Calculated results with some random noise added

- monoclinic hafnium(IV) oxide, carbon–fluorine complex (C_O–F_O): approximate DFT-HSE06 pairing energy (neutral defects, isolated defects minus complex) 2.89 eV
- hexagonal La2O3 (P-3m1), N on O's site next to Sr on La's site: approximate DFT-HSE06 pairing energy ((N_O-Sr_La)²⁻ from N_O¹⁻ + Sr_La¹⁻, isolated defects minus complex) -0.52 eV
- wurtzite beryllium monoxide, argon diffusing interstitially, charge state 0: approximate DFT-r2SCAN 3D migration barrier 0.9 eV
- diamond cubic Si (Fd-3m), C on Si's site next to S on Si's site: approximate DFT-HSE06 pairing energy (n-type limit, EF = Ec, isolated defects minus complex) 1.13 eV
- HfZrO₄ (hafnium zirconate) (Pc, monoclinic), fluorine–vacancy complex (F_O–v_Zr), an ordered alloy: approximate DFT-HSE06 (remark: the host may rearrange around F_O–v_Zr(0); F_O–v_Zr can rearrange into a lower defect; the host may rearrange around v_Zr(-1); v_Zr can rearrange into a lower defect) pairing energy ((F_O-v_Zr)⁰ from F_O¹⁺ + v_Zr¹⁻, isolated defects minus complex) 1.14 eV
- hexagonal gallium mononitride, indium–phosphorus complex (In_Ga–P_N): approximate DFT-HSE06 pairing energy (EF = Ev + Eg/2, isolated defects minus complex) -0.05 eV
- fcc copper, hydrogen diffusing interstitially: approximate DFT-r2SCAN 3D migration barrier 0.18 eV
- alpha-quartz SiO2 (P3221), Mg on Si's site next to a vacancy of O: approximate DFT-HSE06 (1+/0) charge transition level above the VBM 1.56 eV
- monoclinic zirconium(IV) oxide, tungsten diffusing interstitially, charge state +2: approximate DFT-HSE06 migration barrier Em in the [1 0 1] direction 3.3 eV
- β-gallium sesquioxide, zinc–zinc complex (Zn_Ga–Zn_Ga): approximate DFT-HSE06 (1−/2−) charge transition level below the CBM 2.76 eV
- 4H-carborundum, chlorine–nitrogen complex (Cl_C–Nᵢ): approximate DFT-HSE06 (0/1−) charge transition level above the VBM 2.93 eV
- cubic Y2O3 (Ia-3), F on O's site next to N on O's site: approximate DFT-HSE06 pairing energy (neutral defects, isolated defects minus complex) 2.9 eV
- 2H-WSe2 (P63/mmc), Cl on Se's site next to interstitial H: approximate DFT-HSE06 (1+/0) charge transition level below the CBM 0.94 eV
- ZB gallium monoarsenide, vacancy–hydrogen complex (v_Ga–Hᵢ): approximate DFT-HSE06 (remark: v_Ga–H_i can rearrange into a lower defect; v_Ga can rearrange into a lower defect) pairing energy ((v_Ga-Hᵢ)⁰ from v_Ga¹⁻ + Hᵢ¹⁺, isolated defects minus complex) 1.41 eV
- C (carbon) (Fd-3m, cubic), aluminum–tin complex (Al_C–Sn_C): approximate DFT-HSE06 pairing energy ((Al_C-Sn_C)¹⁻ from Al_C¹⁻ + Sn_C⁰, isolated defects minus complex) -1.83 eV
- zincite (zinc monoxide), vacancy–hydrogen complex (v_Zn–Hᵢ): approximate DFT-HSE06 pairing energy (n-type limit, EF = Ec, isolated defects minus complex) 2.65 eV
- GeO2 (P42/mnm), Br migration by the interstitial mechanism, rutile, charge -1: approximate DFT-r2SCAN 3D migration barrier 1.21 eV
- InGaZnO₄ (indium gallium zinc oxide) (P2/m, monoclinic), tungsten–vacancy complex (W_In–v_Zn), an ordered alloy: approximate DFT-HSE06 pairing energy ((W_In-v_Zn)⁰ from W_In²⁺ + v_Zn²⁻, isolated defects minus complex) 1.81 eV
- Si₂N₂O (disilicon dinitride oxide) (Cmc2₁, orthorhombic), carbon–vacancy complex (C_N–v_O): approximate DFT-HSE06 (1−/2−) charge transition level below the CBM -0.2 eV
- wurtzite aluminium nitride, oxygen–silicon complex (O_N–Si_Al): approximate DFT-HSE06 (2+/0) charge transition level above the VBM 3.95 eV
- bixbyite scandium sesquioxide, carbon–vacancy pair moving on the oxygen sublattice, charge state 0: approximate DFT-r2SCAN 3D migration barrier 2.33 eV
- corundum aluminum(III) oxide, nitrogen–vacancy pair moving on the oxygen sublattice, charge state +1: approximate DFT-r2SCAN 3D migration barrier 3.2 eV
- germanium-I, tin–hydrogen complex (Sn_Ge–Hᵢ): approximate DFT-HSE06 pairing energy (neutral defects, isolated defects minus complex) -0.03 eV
- β-trisilicon tetranitride, aluminum–boron complex (Al_Si–B_Si): approximate DFT-HSE06 (remark: the host may rearrange around Al_Si–B_Si(+1)) (1+/0) charge transition level above the VBM -0.36 eV